Task: estimate the ML-DFT (r2SCAN) result for Ca$_{6}$Pd$_{5}$As (Immm).
Answer: imaginary permittivity ε″ at 633 nm 11

Q: What does ML-r²SCAN+U and HSE06 give for Cs$_{2}$V$_{5}$O$_{13}$ (I4mm)?
A: The electronic polarizability is 37 Å³ per formula unit.

Task: estimate the ML-DFT (r2SCAN) result for AcCdSbO (P4/nmm).
Answer: predicted min. direct gap (incl. SOC) 0.6 eV

Q: What does ML-DFT (r2SCAN) give for Ca2Y4Zn15Ag2Ge15 (Cmmm)?
A: The 33 component of the elastic stiffness tensor in Voigt notation is 135 GPa.

Q: What does ML-r²SCAN+rVV10 give for the Ni$_{3}$C(01$\bar{1}$2) [R$\bar{3}$c]/MoP$_{2}$(010) [Cmc2$_{1}$] interface?
A: The smallest cross-interface atomic separation is 2.1 Å.

Q: What does ML-r²SCAN+U give for Cu$_{2}$O(GeO$_{3}$) (P6$_{3}$/mmc)?
A: The magnetic energy difference ΔE = E$_{other}$ − E$_{FM}$ (lowest-energy other order) is -10 meV per magnetic atom.

Q: What does ML-DFT (r2SCAN) give for BiAs$_{7}$O$_{19}$ (P6$_{3}$22)?
A: The dE_g/dP is 58 meV/GPa.

Q: What does ML-DFT (r2SCAN) give for Mn$_{2}$Ag$_{3}$As$_{4}$ (P4$_{2}$/m)?
A: The DOS at E$_{F}$ is 0.31 per eV per atom.

Task: estimate the ML-DFT (r2SCAN) result for LaIrO3 (R-3).
Answer: binding energy of the hole polaron 143 meV

Q: What does ML-r²SCAN+U shifted to the HSE06 gap give for Ba$_{2}$Np$_{3}$Sc$_{3}$Mn$_{7}$O$_{26}$ (Pna2$_{1}$)?
A: The ideal solar cell efficiency for a 0.5 μm thick absorber with direct absorption only is 14 %.

Task: estimate the ML-DFT (r2SCAN) result for MnZn$_{2}$Ni$_{9}$ (P4/mmm).
Answer: ρ$_{0}$ × λ 10 ×10⁻¹⁶ Ω m²

Q: What does ML-r²SCAN+U give for Sr$_{2}$CaNi$_{2}$O$_{5}$ (I$\bar{4}$2m)?
A: The saturation magnetic polarisation J$_{s}$ is 0.00 T.

Q: What does ML-r²SCAN + SOC give for CsAgHfSe$_{2}$S (Pnma)?
A: The VB spin-splitting coefficient α is 0.000 eV Å.

Q: What does ML-DFT (r2SCAN) give for potassium magnesium uranium sulfide (K₃Mg₂US₆) (No. 12)?
A: The energy offset of the next same-spin conduction band is 0.0 eV.

Task: estimate the ML-DFT (r2SCAN) result for a neutral N vacancy in Ta17PN30 (Amm2).
Answer: ΔM$_{tot}$ per vacancy 0.01 μ_B

Task: estimate the ML-DFT (r2SCAN) result for Al$_{2}$InP$_{3}$ (F$\bar{4}$3m) (evaluated at temperature T = 300 K).
Answer: κ$_{L}$ at 100 nm grain size 11 W/(m K)

Q: What does ML-r²SCAN+rVV10 give for RbMg$_{4}$Sb$_{2}$As (P4/mmm)?
A: The density of states effective mass of holes is 2.1 mₑ.

Q: What does ML-r²SCAN + SOC give for La$_{2}$YCuGeS$_{6}$ (P2$_{1}$)?
A: The SOC-induced conduction-band spin splitting is 0 meV.

Task: estimate the ML-DFT (r2SCAN) result for BaMn$_{3}$Ge$_{2}$ (P6$_{3}$/mmc) (remark: probably metallic, and in good metals electrons carry most of the heat).
Answer: amorphous limit of the lattice thermal conductivity 0.64 W/(m K)

Task: estimate the ML-DFT (r2SCAN) result for Rb$_{4}$AgAu$_{3}$ (Im$\bar{3}$m).
Answer: universal anisotropic index 0.16

Task: estimate the ML-DFT (r2SCAN) result for Sr2Mg3Sc4Ga12Ag9 (P-4m2).
Answer: 11 component of the elastic stiffness tensor in Voigt notation 116 GPa

Task: estimate the ML-DFT (r2SCAN) result for Y2Ir3Pd2B4 (Fmmm).
Answer: width of the hyperbolic frequency range 0.00 eV

Q: What does ML-DFT (r2SCAN) give for La$_{2}$AuInS$_{5}$ (Cmc2$_{1}$)?
A: The vibrational Helmholtz free energy at 200 K is 4 meV/atom.

Q: What does ML-hybrid DFT (HSE06) give for CsSm(CO$_{3}$)$_{2}$ (C2/c)?
A: The refractive index (RI) is 1.63.

Task: estimate the ML-DFT (r2SCAN) result for RbKLi$_{2}$S$_{2}$ (P4mm).
Answer: maximum longitudinal piezoelectric voltage coefficient g$_{33}$* 43 mV m/N

Task: estimate the ML-hybrid DFT (HSE06) result for KYHTa$_{3}$O$_{10}$ (P$\bar{1}$).
Answer: refractive index (RI) 1.9

Task: estimate the ML-DFT (r2SCAN) result for Sc$_{3}$Co$_{2}$Ag (P4/mmm).
Answer: 44 component of the elastic stiffness tensor in Voigt notation 52 GPa

Task: estimate the ML-r²SCAN+rVV10 result for the Pr(0001) [P6$_{3}$/mmc]/Li$_{2}$Se(111) [Fm$\bar{3}$m] interface, fit 2.
Answer: smallest cross-interface atomic separation 3.0 Å

Q: What does ML-r²SCAN shifted to the HSE06 gap give for Ag$_{2}$SeO$_{4}$ (I$\bar{4}$2m)?
A: The long-wavelength birefringence is 0.021.

Task: estimate the ML-DFT (r2SCAN) result for U3SeO10 (P41212) (at 300 K).
Answer: lattice thermal conductivity κ$_{l}$ in the c direction 1.9 W/(m K)

Task: estimate the ML-DFT (r2SCAN) result for O$_{3}$Pd$_{7}$Ag$_{2}$ (R$\bar{3}$m).
Answer: absorption cross section per unit volume of a small sphere in water from 400 to 700 nm 18 μm²/μm³

Q: What does ML-DFT (r2SCAN) give for Nb$_{6}$RhPd (P4/mmm)?
A: The interband ε$_{2}$ averaged over 800–2500 nm is 73.